Formula, Symmetry, Functional, Result
SrZnPoO5, C2/c, ML-HSE06+D3, electronic permittivity 4.09
Hg2K6MgSe8Zr2, "C222_1, no. 20", ML-r2SCAN and r2SCAN+rVV10, electronic permittivity 4.68
Co7In7O22Se2Ti2, "P6_3/mmc, no. 194", ML-r2SCAN+U and HSE06, electronic permittivity 4.80
BaV3O8, C2/m, ML-r2SCAN+U and HSE06, electronic permittivity 4.07
Ca3O6W, "R-3, no. 148", ML-HSE06, electronic permittivity 3.51
MgO40Pb9W10, "I-4, no. 82", ML-r2SCAN, electronic permittivity by r2SCAN 4.42
Br2ClGa2Hg4I3Te7, "P1, no. 1", ML-r2SCAN, electronic permittivity by r2SCAN 7.29
CaMnO8Se2, "I-4m2, no. 119", ML-r2SCAN+U and HSE06, electronic permittivity 3.03
NaSbTe2, Fdd2, ML-r2SCAN, electronic permittivity 19.1
In3Se6Tb, "P2_1/m, no. 11", ML-r2SCAN and r2SCAN+rVV10, electronic permittivity 9.5
NH4In4Br5, Cmm2, ML-r2SCAN, electronic permittivity by r2SCAN 5.76
At3BiK15La3O24, "R-3m, no. 166", ML-r2SCAN, electronic permittivity by r2SCAN 3.34
Al2N6SiSr2Ti, "Pmn2_1, no. 31", ML-HSE06, electronic permittivity 4.87
BaO8P2Pb, "C2/m, no. 12", ML-r2SCAN, electronic permittivity 3.18
Ag2GeTeO6, R3, ML-r2SCAN and HSE06, electronic permittivity 3.93
LiO6PbTaZn, "R3, no. 146", ML-r2SCAN, electronic permittivity by r2SCAN 5.11
Ag2MnO8S2, "P2_1/c, no. 14", ML-r2SCAN+U and HSE06, electronic permittivity 2.87
Na3Si6Ni3BO18, P212121, ML-r2SCAN and HSE06, electronic permittivity 2.65
SrCaTi2O6, Pmc21, ML-HSE06, electronic permittivity 4.95
B2InO6Sc, "R-3, no. 148", ML-HSE06, electronic permittivity 3.36
Mg4MnNb2O12Sn, "P1, no. 1", ML-r2SCAN+U and HSE06, electronic permittivity 4.06
CaSiO3, R-3, ML-r2SCAN, electronic permittivity 3.20
AsBa4NO, "Cmcm, no. 63", ML-HSE06, electronic permittivity 6.70
Cu3Gd3NiO9, "Pmmn, no. 59", ML-HSE06, electronic permittivity 6.06